A fitted model's guesses for possibly hypothetical materials (not simulated directly):

SrVMoO<sub>6</sub> (P1, No. 1) by ML-r²SCAN+U -> largest gap in the phonon spectrum 31 cm^-1
Cs<sub>3</sub>Tl<sub>2</sub>F<sub>9</sub> (P6<sub>3</sub>/mmc, No. 194) by ML-r²SCAN+U -> largest gap in the phonon spectrum 71 cm^-1
K3CaReH12 (P21/m) by ML-r2SCAN -> largest gap in the phonon spectrum 591 cm^-1
Hg(HF)2(PF6)2 (P-1) by ML-r²SCAN+rVV10 -> largest gap in the phonon spectrum 1660 cm^-1
KNa<sub>3</sub>Al<sub>4</sub>Si<sub>4</sub>O<sub>16</sub> (P2<sub>1</sub>, No. 4) by ML-r²SCAN+rVV10 -> largest gap in the phonon spectrum 131 cm^-1
Ba<sub>2</sub>CaTaV<sub>2</sub>CrO<sub>10</sub> (P-1, No. 2) by ML-r²SCAN+U -> largest gap in the phonon spectrum 35 cm^-1
CdGaS3 (P-1) by ML-r2SCAN -> largest gap in the phonon spectrum 34 cm^-1
Rb9MgTa3Br26 (P2/c) by ML-r²SCAN+rVV10 -> largest gap in the phonon spectrum 40 cm^-1